Estimates, from a fitted model

# ML-estimated volume per atom [Å³]; ML-estimated Debye θ [K]; ML-estimated linear thermal expansion coefficient [10⁻⁶/K]; ML-estimated Young's modulus [GPa]
Sr2As2S5 24.9, 248, 17.5, 45.5
BaZnSeF 22.0, 250, 18.2, 69
PrErS3O12 13.32, 367, 12.4, 73
C7H5BrSO 12.19, 227, 29.9, 13.8
VGe8 18.51, 339, 13.4, 131
Fe4CO4 10.38, 451, 11.0, 146
NiPSc 14.03, 532, 11.1, 230
Ho0.1Er4.9Si4 22.2, 322, 10.8, 133
Cr7PrO12 10.08, 639, 7.7, 269